Surrogate-model predictions for possibly hypothetical materials (not simulated directly)

Calculations on BaPtGeO5 (P2/m) with ML-DFT-r2SCAN yield an n-type DOS effective mass of 1.93 mₑ.
Calculations on KUO3F (P21/m) with ML-DFT-r2SCAN yield an n-type DOS effective mass of 23.0 mₑ.
Calculations on LaY3B4O12 (R32) with ML-DFT-r2SCAN yield an n-type DOS effective mass of 23.8 mₑ.
Calculations on C4H6PtS6 (Amm2) with ML-r2SCAN+rVV10 yield an n-type DOS effective mass of 2.8 mₑ.